# A fitted model's guesses for known or invented materials (not simulated directly)

According to ML-DFT (r2SCAN), Y6NiAs2 in P-62m has a spin polarisation of current of 55 %.
At the ML-DFT (r2SCAN) level, Co$_6$MnSi$_4$ in P$\bar{6}$m2, no. 187 shows a spin polarisation of current of 41 %.
According to ML-DFT (r2SCAN), Y4IrInGe4 in C2/m has a spin polarisation of current of 7 %.
According to ML-DFT (r2SCAN), Cu$_2$Ra$_3$O$_7$ in I4/mmm, no. 139 has a spin polarisation of current of -2 %.
According to ML-DFT (r2SCAN), Ni4Nb3Au in P4/mmm has a spin polarisation of current of 3 %.
According to ML-DFT (r2SCAN), Ru$_2$HgGe$_2$ in I4/mmm, no. 139 has a spin polarisation of current of 14 %.
According to ML-DFT (r2SCAN), NiCoY$_6$ in I4/mmm, no. 139 has a spin polarisation of current of 27 %.
At the ML-DFT (r2SCAN) level, YMn2Ni9 in Pmma shows a spin polarisation of current of 49 %.
According to ML-DFT (r2SCAN), Ni$_{20}$Zr$_3$P$_6$ in Fm$\bar{3}$m, no. 225 has a spin polarisation of current of 12 %.
At the ML-DFT (r2SCAN) level, Ba5Co9Cu6Pt10 in P-3m1 shows a spin polarisation of current of 43 %.
According to ML-DFT (r2SCAN), Bi$_2$Mn$_3$Ge in P6/mmm, no. 191 has a spin polarisation of current of 41 %.
According to ML-DFT (r2SCAN), YTiCuTe$_2$As$_2$Pd$_7$ in R$\bar{3}$m, no. 166 has a spin polarisation of current of -2 %.
At the ML-DFT (r2SCAN) level, AgNi$_4$Cu$_4$Al$_3$ in R$\bar{3}$m, no. 166 shows a spin polarisation of current of 30 %.
According to ML-DFT (r2SCAN), Ni$_4$Pr$_3$Ge$_4$ in Immm, no. 71 (remark: 4f moments left out) has a spin polarisation of current of 15 %.
According to ML-DFT (r2SCAN), Al10Fe3Si4NiAg2 in C2 has a spin polarisation of current of 17 %.
At the ML-DFT (r2SCAN) level, TbNi10Ge2 in P4/nmm (remark: 4f moments left out) shows a spin polarisation of current of 38 %.
At the ML-DFT (r2SCAN) level, Mn2Cu4GaSn in R-3m shows a spin polarisation of current of 60 %.
At the ML-DFT (r2SCAN) level, Ru$_2$Tc$_2$C in P6$_3$/mmc, no. 194 shows a spin polarisation of current of 3 %.
At the ML-DFT (r2SCAN) level, NiBaSiP in P4/nmm, no. 129 shows a spin polarisation of current of 6 %.
According to ML-DFT (r2SCAN), Hf5Al2Zn2CrGa3 in P3m1 has a spin polarisation of current of -6 %.
According to ML-DFT (r2SCAN), MnRu$_7$ in Im$\bar{3}$m, no. 229 has a spin polarisation of current of -2 %.
At the ML-DFT (r2SCAN) level, VTiCu$_6$Se$_8$ in F$\bar{4}$3m, no. 216 shows a spin polarisation of current of 30 %.
At the ML-DFT (r2SCAN) level, Ir$_3$AgCo$_{12}$Hf$_3$ in I4/m, no. 87 shows a spin polarisation of current of 48 %.
According to ML-DFT (r2SCAN), Rh$_4$FeZn$_2$Ta in I4/mmm, no. 139 has a spin polarisation of current of 34 %.